Estimates, from a fitted model

Columns: ML-estimated Debye temperature Θ_D [K]; ML-estimated Knoop hardness [GPa]
Sr0.92Pt4Sb6.98Ge5.02: 240 6.0
Ba₃Fe₆KrSn₂₇: 220 2.68
CeCr2Si2N: 480 8.8
Ho₅O₁₂Y₃: 420 8.3
Br₂C₃Fe₃ (No. 63): 250 3.88
Nb₃Pt₇: 320 4.39
As₂Fe₃O₂Zn₂: 280 4.84
Nb₀.₄Mo₀.₆B₂ (No. 191): 780 20.9
ZnGa4Rh: 320 4.48
Eu₂P₃Rh: 270 5.3
Al₂LaRu₂: 290 5.8
F₀.₃H₀.₇: 210 0.76
CdCo₂O₂Pb₂Se₂ (No. 139): 180 2.69
AgAl₂As₂BaSb: 260 3.48
Ti2FeC (P63/mmc): 540 7.4
ZnSiSb2 (I-42d): 280 5.5
Ge₄LuTl (No. 216): 210 2.61
AsBaGe₃ (No. 107): 260 3.52
CaCo₀.₈S₁.₂: 350 3.22
LaAl5Pt: 400 6.3
Ga₀.₀₅Nb₀.₉₅RhZn (No. 62): 340 6.7
Sn₄Yb: 190 1.09
NdNiAsO: 280 4.69
Li₆Se₄Zn: 330 1.87
V₀.₉InCo₀.₁Br₃: 140 1.03
BaPd2Si2: 260 4.59
ZnH₂C₆SO₄ (No. 15): 300 2.81
PtTiZr (Im-3m): 270 6.4
Nb₇P₃: 420 12.2
Sr₂Cr₀.₄₄CuTe₀.₅₆O₆: 400 7.1
Al₄C₂LaRh: 490 7.5
As₂Cu₂Mg: 270 2.73